Machine-learning estimates for possibly hypothetical materials

We ran ML-r2SCAN meta-GGA on Hf3CuAu2Al3 intermetallic (space group P-62m, No. 189) and found that its bulk over shear modulus is 2.00. We ran ML-r2SCAN meta-GGA on TaVMo2B4 (space group Cm) and found that its states at Fermi level with spin-orbit coupling is 0.388 per eV per atom. We ran ML-r2SCAN+rVV10 on AlAsS3(101) (space group I41/amd, No. 141) and found that its estimated gap at face is 1.41 eV. When Ba3V2O3S4 (space group P63, No. 173) is calculated with ML-r2SCAN shifted to the HSE06 gap, the onset of direct absorption at 1 per μm is 1.65 eV. When ZrRhZn5 (space group P4/mmm) is calculated with ML-r2SCAN meta-GGA, the reflectance (650 nm) is 52.1 %. When Sc17Al6O33(BO3) (space group P1, No. 1) is calculated with ML-HSE06 hybrid DFT, the estimated band gap with spin-orbit coupling is 5.87 eV. When V2In6WO9 (vanadium indium tungsten oxide) (space group Cm, No. 8) is calculated with ML-r2SCAN meta-GGA, the longitudinal sound speed is 4.23 km/s. When Tl2TeSeS2 (space group Cc, No. 9) is calculated with ML-r2SCAN and r2SCAN+rVV10, the ionic permittivity is 17.0. When Cd3Ag2Sc2O5S2 (space group I4/mmm, No. 139) is calculated with ML-r2SCAN meta-GGA, the estimated gap slope with log volume is -2.91 eV. When Sc3Fe3NiPd14W (space group P-3m1, No. 164) is calculated with ML-r2SCAN meta-GGA, the reflectance (550 nm) is 57.6 %. We ran ML-r2SCAN+U on V3Ni2IrO11 (space group Pnma) and found that its largest atomic moment is 1.67 μB. We ran ML-HSE06 + spin-orbit coupling on a GaAs0.25Sb0.75/Al0.625Ga0.375As heterostructure, (110) orientation, at the in-plane lattice constant of GaAs and found that its estimated second layer's gap is 1.93 eV. We ran ML-r2SCAN meta-GGA on Y2Ta2O7Cl2 (space group C2/m, No. 12) and found that its vibrational free energy (1000 K) is -242 meV/atom. When Sr7Mg2Ta2Ti7O28 (space group Pm-3m) is calculated with ML-r2SCAN+rVV10, the estimated least direct gap is 2.44 eV. We ran ML-r2SCAN shifted to the HSE06 gap + spin-orbit coupling on In4Ga2Bi2Te14S (space group P212121) and found that its estimated onset above band gap is 0.106 eV. When LaPdCuAs2 (lanthanum palladium copper arsenide) (space group R-3m, No. 166) is calculated with ML-r2SCAN meta-GGA, the transverse sound speed is 1.71 km/s. We ran ML-DFT (PBEsol) on Sc3Co2NiSn3 intermetallic (space group P-62m, No. 189) and found that its density is 7.33 g/cm³. When InGePtAu(2-1-11) (space group P-31m, No. 162) is calculated with ML-r2SCAN meta-GGA, the tensile surface stress averaged over directions is 0.69 N/m. When La3Sc4Ga4 (space group Immm) is calculated with ML-r2SCAN meta-GGA, the volume is 25.3 Å³/atom. When TiV3Nb4 intermetallic (space group P4/mmm, No. 123) is calculated with ML-r2SCAN meta-GGA, the Debye temperature is 266 K. We ran ML-r2SCAN+rVV10 with HSE06 band edges on I4/mmm SrO2(001) on Pnma SrCaGe(001) and found that its conduction offset (film less substrate) is 0.99 eV. We ran ML-r2SCAN meta-GGA on Gd6Ge3S5O10 (space group R-3c) and found that its bulk over shear modulus is 2.29. We ran ML-r2SCAN meta-GGA on Ba5Nb2Au2S4O7 (space group P63, No. 173) and found that its vibrational free energy (100 K) is 38.4 meV/atom. We ran ML-HSE06 hybrid DFT on CdScAsS (space group R3m) and found that its estimated band gap with spin-orbit coupling is 1.26 eV.